Ru10In12Ti8Sc9Er6 (No. 10) by ML-r2SCAN → bulk modulus B0 102 GPa